A fitted model's guesses.

trigonal Sc2Ti3Al6Cu7Rh (P3m1); ML-r²SCAN; ε_2 at 0.75 eV excluding the intraband (Drude) term 45
monoclinic Sc6GaTe2Se3 (C2/m); ML-r²SCAN; ε_2 at 0.75 eV excluding the intraband (Drude) term 14
orthorhombic Sc2PdAg3 (Pmm2); ML-r²SCAN; ε_2 at 0.75 eV excluding the intraband (Drude) term 41
La8PdPt2Cu (P2/m); ML-r²SCAN; ε_2 at 0.75 eV excluding the intraband (Drude) term 48
Pd5Ag2Sb (I4/mmm); ML-r²SCAN; ε_2 at 0.75 eV excluding the intraband (Drude) term 55
Sr12ScZn2Pt2Au3 (Immm); ML-r²SCAN; ε_2 at 0.75 eV excluding the intraband (Drude) term 41
tetragonal InGaSiNi2 (I4/mmm); ML-r²SCAN; ε_2 at 0.75 eV excluding the intraband (Drude) term 28
tetragonal EuKOSe (P4/nmm); ML-r²SCAN; ε_2 at 0.75 eV excluding the intraband (Drude) term 4.4
monoclinic Sc3Pd2Si9 (Pm); ML-r²SCAN; ε_2 at 0.75 eV excluding the intraband (Drude) term 42
cubic EuCu3Tc4O12 (Im-3); ML-r2SCAN+U; ε_2 at 0.75 eV excluding the intraband (Drude) term 6
cubic V3Mo (Pm-3n); ML-r²SCAN; ε_2 at 0.75 eV excluding the intraband (Drude) term 72
monoclinic La6IrRu5 (C2/m); ML-r²SCAN; ε_2 at 0.75 eV excluding the intraband (Drude) term 38
orthorhombic Zn3Ga4Al (Pmmn); ML-r²SCAN; ε_2 at 0.75 eV excluding the intraband (Drude) term 108
orthorhombic La2AlZn (Pmm2); ML-r²SCAN; ε_2 at 0.75 eV excluding the intraband (Drude) term 45
cubic TaMo3 (Pm-3n); ML-r²SCAN; ε_2 at 0.75 eV excluding the intraband (Drude) term 68
tetragonal Pu2MgIr4In3 (P-4m2); ML-r²SCAN; ε_2 at 0.75 eV excluding the intraband (Drude) term 48